Task: estimate the ML-r2SCAN+rVV10 result for RuMo$_{3}$Se$_{2}$S$_{6}$ [P$\bar{6}$m2].
Answer: Debye temperature θ$_{D}$ from the average phonon frequency 515 K